A fitted model's guesses for materials that may not exist (not simulated directly)

With ML-r²SCAN+rVV10, we obtain for the (20-1) surface of C5H8AgBrN2 (C2/m) (from the bulk band edges) an ionization potential (IP) of 5.66 eV.
With ML-HSE06, we obtain for the (01-12) surface of GaInO3 (R-3m) (from the bulk band edges) an ionization potential (IP) of 7.27 eV.
Calculations on the (10-10) surface of LiSiB (P31m) (from the bulk band edges) with ML-r2SCAN yield an ionization potential (IP) of 2.90 eV.
Calculations on the (0001) surface of Ge3SeS5 (P31m) (from the bulk band edges) with ML-r²SCAN+rVV10 yield an ionization potential (IP) of 6.32 eV.